Machine-learning estimates, not calculations

## m-HfO2, interstitial H next to interstitial Ni
estimated HSE06 results
charge-neutral pair binding energy: 1.55 eV

## cubic BN, W on B's site next to a vacancy of B
estimated HSE06 results
pair binding energy at total charge +2: 2.94 eV

## corundum (Al2O3), single F interstitial adjacent to the Na_i defect
ML-predicted HSE06 results
binding energy (positive if they attract) (F_i(-1) + Na_i(+1) → F_i–Na_i(0)): 0.86 eV

## monoclinic Ga2O3, nearest-neighbor pair of Nb substituting for Ga and a La_Ga substitution
ML-predicted HSE06 results
complex binding energy, La_Ga(0) + Nb_Ga(+2) → La_Ga–Nb_Ga(+2): 0.23 eV